SnInCo [Pnma] by ML-r²SCAN -> luminous transmittance of a 10 nm thick film 21 %
Ni2Y3 [Cmc2_1] by ML-r2SCAN+rVV10 -> luminous transmittance of a 10 nm thick film 25 %
Y2Rh5Ga2Ni [P4/mbm] by ML-r²SCAN -> luminous transmittance of a 10 nm thick film 23 %
Ba3YSc2In3Ga6 [P21/c] by ML-r²SCAN -> luminous transmittance of a 10 nm thick film 24 %